Surrogate-model predictions

CuZn (110)/Li2SiO3 (100) interface
functional: ML-predicted r2SCAN+rVV10
remark: this method failed a lab check: a work of adhesion's change between two substrates
work of separation: 0.52 J/m²

Cmcm La3TaO7(001) on P21/c LaTaO4(001)
functional: ML-predicted r2SCAN+rVV10
work of separation: 1.92 J/m²

film of Mg (0001) (P63/mmc) on TmIn3 (111) (Pm-3m)
functional: ML-predicted r2SCAN+rVV10
work of separation: 1.54 J/m²

film of NiB (110) (Cmcm) on KSmS2 (10-14) (R-3m)
functional: ML-predicted r2SCAN+rVV10
remark: this method failed a lab check: work of separation
work of separation: 1.35 J/m²

film of Mo3Ge (100) (Pm-3n) on Pt2Ge (10-11) (P-62m)
functional: ML-predicted r2SCAN+rVV10
work of separation: 4.04 J/m²

film of SnTe (100) (Fm-3m) on NaRhO2 (10-14) (R-3m)
functional: ML-predicted r2SCAN+rVV10
work of separation: 1.04 J/m²

film of ScNi2 (111) (Fd-3m) on VTc (110) (Pm-3m)
functional: ML-predicted r2SCAN+rVV10
work of separation: 4.7 J/m²

R-3m Y2C(10-14) on Fd-3m LuRh2(110)
functional: ML-predicted r2SCAN+rVV10
work of separation: 3.35 J/m²

film of MgSb2O6 (101) (P42/mnm) on Ag2GeO3 (010) (P212121)
functional: ML-predicted r2SCAN+rVV10
work of separation: 1.56 J/m²

P6/mmm BaAg5(10-10) on Fm-3m Ni(100)
functional: ML-predicted r2SCAN+rVV10
work of separation: 2.62 J/m²

film of Ir3Ge7 (100) (Im-3m) on ThCl4 (001) (I41/amd)
functional: ML-predicted r2SCAN+rVV10
remark: this method failed a lab check: work of separation
work of separation: 0.51 J/m²

film of TiB2 (10-11) (P6/mmm) on ScB12 (110) (Fm-3m)
functional: ML-predicted r2SCAN+rVV10
work of separation: 4.01 J/m²

film of KLaTe2 (10-14) (R-3m) on InS (010) (Pnnm)
functional: ML-predicted r2SCAN+rVV10
work of separation: 0.59 J/m²

Mo (110)/SrMoO3 (110) interface
functional: ML-predicted r2SCAN+rVV10
remark: this method has passed no lab check, and failed one on pairs that react
work of separation: 2.9 J/m²

P42/mnm Ti2N(111) on I4/mcm KN3(100)
functional: ML-predicted r2SCAN+rVV10
remark: this method failed a lab check: work of separation
work of separation: 1.07 J/m²

Fd-3m Ge(111) on F-43m BAs(111)A
functional: ML-predicted r2SCAN+rVV10
work of separation: 2.22 J/m²